Formula  Symmetry  Method  Remark  Largest atomic moment [μB]
ScMn₂Ca₂Al₂Si₂  P4mm, tetragonal  ML-DFT (r2SCAN)  -  3.57
Pd₃Co₂Zn₃  P4/mmm, tetragonal  ML-DFT (r2SCAN)  -  2.01
CuMnMo₂O₈  C2/c, monoclinic  ML-hybrid DFT (HSE06)  -  4.1
Er₂Mn₁₂Co₇  P6̄, hexagonal  ML-DFT (r2SCAN)  4f moments left out  3.78
Li₂MgVS₂Br₆  P1̄, triclinic  ML-r2SCAN+D4  -  1.73
AgCr₄SnSe₈  F4̄3m, cubic  ML-DFT (r2SCAN)  -  3.00
SrCa7Ni8Te2O14  Fdd2  ML-r2SCAN+U  -  1.58
ScMo2O6  P21/c  ML-DFT (r2SCAN)  -  0.54
BaSrNiWO₆  F4̄3m, cubic  ML-r2SCAN+U  -  1.72
KTbSc4Co2  Amm2  ML-DFT (r2SCAN)  4f moments left out  1.09
MnNiGe  Pnma  ML-DFT (r2SCAN)  -  3.49
LaNiCuZn₂As₃  P2₁/m, monoclinic  ML-r2SCAN+rVV10  -  0.366
Co₂SeGe₂  P4/nmm, tetragonal  ML-DFT (r2SCAN)  -  0.71
Ce2SiO4Te  Pbcm  ML-r2SCAN+U  -  1.03
Mn₂Ni₆Cu₂H₅  P3̄m1, trigonal  ML-DFT (PBEsol)  -  2.97
TiRuO4  Cmc21  ML-hybrid DFT (HSE06)  -  1.08
BaCu₄F₁₂  Immm, orthorhombic  ML-r2SCAN+U  -  1.02
Mn5Co6Ru  Cmmm  ML-DFT (r2SCAN)  -  3.26
CoPd₂HfO₆  P1, triclinic  ML-r2SCAN+U  -  2.71
Tl6NiSb5S12  C2  ML-r2SCAN+rVV10  -  1.29
Co3NiO4  Pm-3m  ML-DFT (r2SCAN)  -  2.45
Ba₃GeRuO₆  R3̄c, rhombohedral  ML-DFT (r2SCAN)  -  0.96
Fe3SnSc  Pmm2  ML-DFT (r2SCAN)  -  2.75
HgMoAl2  P63/mmc  ML-hybrid DFT (HSE06)  -  0.49